formula; space group; method; result
Rb2LiNbTe4; I-42m; ML-r²SCAN+rVV10 shifted to the HSE06 gap; direct absorption onset at α = 10 μm⁻¹ 2.1 eV
Mg4Hg2In5; P2/m; ML-r²SCAN; bulk modulus 47 GPa